# Properties predicted by machine learning for possibly hypothetical materials (not calculations)

| Compound | Symmetry | Case | Method | Remark | Result |
|---|---|---|---|---|---|
| LaB3O6 | Ibam | - | ML-DD-r2SCANH with spin-orbit coupling | - | predicted bandgap 8.9 eV |
| amorphous Fe82W9B9 | - | - | ML-DFT (r2SCAN) | a learned potential made the glass | energy of formation 0.2 eV/atom |
| cubic ScN(100)/trigonal La2O3(0001) heterojunction | - | - | ML-r2SCAN+rVV10 with HSE06 band edges | - | valence band offset (ScN relative to La2O3) 2.3 eV |
| Y2Ni2Au intermetallic | Cmmm | (131) surface plane | ML-DFT (r2SCAN) | - | surface energy 1.3 J/m^2 |
| a-HfGaZnOx (Hf:Ga:Zn = 69:20:11) | - | - | ML-r2SCAN+rVV10 | a learned potential made the glass | energy of formation -3.2 eV/atom |
| Mn9V6CoMo5Ir3 | F222 | - | ML-DFT (r2SCAN) | - | predicted bandgap 0.0 eV |
| In0.3125Ga0.6875As0.3125Sb0.6875/Ga0.0625In0.9375As heterojunction on InP(001) | - | - | ML-HSE06 + spin-orbit coupling | this method failed a lab check | conduction band offset (In0.9375Ga0.0625As relative to In0.3125Ga0.6875As0.3125Sb0.6875) -0.6 eV |
| Co2MnTi3(AsO4)6 | P63/m | - | ML-hybrid DFT (HSE06) | - | predicted bandgap 3.5 eV |
| rubidium cesium uranium bromide Rb2CsUBr6 | C2/m | - | ML-r2SCAN+U | - | electron effective mass 0.7 m_e |
| P21/c Pd7Se2(001) on P63/mmc BN(0001) | - | - | ML-r2SCAN+rVV10 with HSE06 band edges | this method failed a lab check | barrier height Φ_Bn 2.9 eV |
| Cs2BeGeO4 | Cc | - | ML-DD-r2SCANH with spin-orbit coupling | - | predicted bandgap 7.5 eV |
| GaRh12Sb11S12 | P3 | (10-11) surface | ML-r2SCAN+rVV10 | - | surface energy 1.4 J/m^2 |